Estimates for ideal, clean interfaces

We ran ML-estimated r2SCAN+rVV10 on the cubic YH2 (111)/rhombohedral GeSb2Te4 (0001) interface (remark: this method failed a lab check: work of separation) and found that its work of separation W_sep is 1 J/m2.